Ga₃Au₂Zn(10-11) surface in P6/mmm; ML-DFT (r2SCAN); surface energy σ: 0.63 J m⁻²